Machine-learning estimates, not calculations

{"compound": "P213 RhSi(111) on R-3m La2GeI2(0001)", "method": "ML-r2SCAN+rVV10", "remark": "this method failed a lab check: work of separation", "separation work [J/m^2]": 0.7}
{"compound": "Pm-3m YAg(110) on P63/m Ti3Se4(10-10)", "method": "ML-r2SCAN+rVV10", "separation work [J/m^2]": 2}
{"compound": "tetragonal ZnGa₂Se₄(100)/trigonal BaSb₂O₆(10-12) stack", "method": "ML-r2SCAN+rVV10", "separation work [J/m^2]": 0.7}
{"compound": "orthorhombic Ir₂Si(001)/rhombohedral RbHoS₂(0001) stack", "method": "ML-r2SCAN+rVV10", "remark": "this method failed a lab check: work of separation", "separation work [J/m^2]": 0.4}
{"compound": "cubic BeSe(110)/orthorhombic LaYO₃(001) stack", "method": "ML-r2SCAN+rVV10", "separation work [J/m^2]": 1.6}
{"compound": "face-centered cubic Pt(100)/cubic NaBr(110) stack", "method": "ML-r2SCAN+rVV10", "remark": "this method failed a lab check: work of separation", "separation work [J/m^2]": 0.8}
{"compound": "Pm-3m LaPd3(100) on Fm-3m Rb2Se(110)", "method": "ML-r2SCAN+rVV10", "remark": "this method failed a lab check: work of separation", "separation work [J/m^2]": 0.9}
{"compound": "rhombohedral MoS₂(0001)/hexagonal TlInS₂(0001) stack", "method": "ML-r2SCAN+rVV10", "separation work [J/m^2]": 0.2}
{"compound": "tetragonal YSi₂(001)/tetragonal PrOI(001) stack", "method": "ML-r2SCAN+rVV10", "remark": "this method failed a lab check: work of separation", "separation work [J/m^2]": 0.3}
{"compound": "hexagonal Pt₂Si₃(0001)/cubic AlP(111)A stack", "method": "ML-r2SCAN+rVV10", "remark": "this method failed a lab check: work of separation", "separation work [J/m^2]": 2.1}
{"compound": "cubic ZrB₁₂(110)/orthorhombic Cu₂SnTe₃(010) stack", "method": "ML-r2SCAN+rVV10", "separation work [J/m^2]": 1.5}
{"compound": "cubic TiRu(100)/hexagonal Nb₃Se₄(11-20) stack", "method": "ML-r2SCAN+rVV10", "separation work [J/m^2]": 2.3}
{"compound": "NaCl-type LiH(100)/tetragonal AgGaS₂(101) stack", "method": "ML-r2SCAN+rVV10", "separation work [J/m^2]": 0.7}
{"compound": "trigonal BaMg₂P₂(0001)/orthorhombic Rb₂Se₃(110) stack", "method": "ML-r2SCAN+rVV10", "separation work [J/m^2]": 0.4}
{"compound": "tetragonal TaO₂(110)/hexagonal Mg(0001) stack", "method": "ML-r2SCAN+rVV10", "separation work [J/m^2]": 1.9}
{"compound": "rhombohedral LiPb(10-11)/orthorhombic InI(010) stack", "method": "ML-r2SCAN+rVV10", "remark": "this method failed a lab check: work of separation", "separation work [J/m^2]": 0.5}
{"compound": "Ta(110) on GeO2(110) (rutile structure)", "method": "ML-r2SCAN+rVV10", "remark": "this method failed a lab check: a work of adhesion's change between two substrates", "ideal work of separation (W_sep) [J/m^2]": 2.5}
{"compound": "tetragonal Th₂N₂Te(103)/half-Heusler DyNiSb(110) stack", "method": "ML-r2SCAN+rVV10", "separation work [J/m^2]": 1.2}
{"compound": "Fd-3m YIr2(111) on F-43m ZnS(110)", "method": "ML-r2SCAN+rVV10", "remark": "this method failed a lab check: work of separation", "separation work [J/m^2]": 2}
{"compound": "rhombohedral Ti₅Al₂C₃(0001)/trigonal IrGe₄(0001) stack", "method": "ML-r2SCAN+rVV10", "separation work [J/m^2]": 4.1}
{"compound": "tetragonal Zr₉S₂(001)/hexagonal CdS(11-20) stack", "method": "ML-r2SCAN+rVV10", "remark": "this method failed a lab check: work of separation", "separation work [J/m^2]": 2.8}
{"compound": "hexagonal YSi₂(10-11)/rhombohedral B₆P(01-12) stack", "method": "ML-r2SCAN+rVV10", "remark": "this method failed a lab check: work of separation", "separation work [J/m^2]": 2.2}
{"compound": "I4/m Nb5Te4(110) on P4/nmm ZrS(001)", "method": "ML-r2SCAN+rVV10", "separation work [J/m^2]": 0.5}
{"compound": "Cmce Ga(111) on R-3c GaF3(10-14)", "method": "ML-r2SCAN+rVV10", "remark": "this method failed a lab check: work of separation", "separation work [J/m^2]": 0.7}